Estimates for ideal, clean interfaces

{"formula": "CoAl(110) in contact with GaN(11−20) (wurtzite type)", "xc": "surrogate r²SCAN+rVV10", "remark": "this method failed its lab check", "work of separation (WoS) [J m⁻²]": 2.09}
{"formula": "Cmce BaSiN2(010) on Cmc21 Zn2PN3(100)", "xc": "surrogate r²SCAN+rVV10", "work of interfacial separation [J m⁻²]": 0.6}
{"formula": "tetragonal TiSb2(101)/CrB-type TaB(111)", "xc": "surrogate r²SCAN+rVV10", "work of interfacial separation [J m⁻²]": 2.87}
{"formula": "F-43m CdS(110) on R-3 ZnTiO3(10-14)", "xc": "surrogate r²SCAN+rVV10", "work of interfacial separation [J m⁻²]": 0.69}
{"formula": "Pmmn Cu3Al(021) on P42/ncm AuI(001)", "xc": "surrogate r²SCAN+rVV10", "remark": "this method failed a lab check: work of separation", "work of interfacial separation [J m⁻²]": 0.52}
{"formula": "Pm-3m TmAu(110) on P4/mbm Nb3Si2(110)", "xc": "surrogate r²SCAN+rVV10", "work of interfacial separation [J m⁻²]": 3.34}
{"formula": "orthorhombic Ti3B4(001)/rutile-type RuO2(100)", "xc": "surrogate r²SCAN+rVV10", "work of interfacial separation [J m⁻²]": 5.11}
{"formula": "Pb(111) in contact with B-ended MoB2(0001) (rhombohedral MoB2 type)", "xc": "surrogate r²SCAN+rVV10", "remark": "this method has passed no lab check, and failed one on pairs that react", "work of separation (WoS) [J m⁻²]": 1.52}
{"formula": "cubic CoAl(100)/A15 Cr3Si(100)", "xc": "surrogate r²SCAN+rVV10", "work of interfacial separation [J m⁻²]": 5.54}
{"formula": "P63/mmc Tl(10-11) on Pnma HfSi(001)", "xc": "surrogate r²SCAN+rVV10", "work of interfacial separation [J m⁻²]": 1.42}
{"formula": "body-centered cubic Mo(100)/tetragonal Nb5Si3(100)", "xc": "surrogate r²SCAN+rVV10", "work of interfacial separation [J m⁻²]": 4.6}
{"formula": "body-centered cubic W(110)/orthorhombic BaAg2(011)", "xc": "surrogate r²SCAN+rVV10", "work of interfacial separation [J m⁻²]": 2.08}
{"formula": "face-centered cubic Pd(100)/body-centered cubic Ag3PO4(100)", "xc": "surrogate r²SCAN+rVV10", "remark": "this method failed a lab check: work of separation", "work of interfacial separation [J m⁻²]": 1.91}
{"formula": "hexagonal NbN(10-12)/cubic VN(100)", "xc": "surrogate r²SCAN+rVV10", "work of interfacial separation [J m⁻²]": 3.48}
{"formula": "fluorite-type PtIn2(111)/hexagonal NbB2(0001)", "xc": "surrogate r²SCAN+rVV10", "work of interfacial separation [J m⁻²]": 2.99}
{"formula": "D8m W5Si3(101)/monoclinic Te2O5(001)", "xc": "surrogate r²SCAN+rVV10", "remark": "this method failed a lab check: work of separation", "work of interfacial separation [J m⁻²]": 2.2}